Estimates, from a fitted model

Table. ML-estimated band-gap energy [electron volts].
In0.1Al0.9P 2.46
VCsS2O9 2.24
Al5Sb3Se3 1.65
SnRbI2Br 1.58
K0.15Na0.85NiO2 0.76
Zn2PI 2.60
CeLiO3 3.09
Cu2ZnSn0.7Si0.3S4 1.77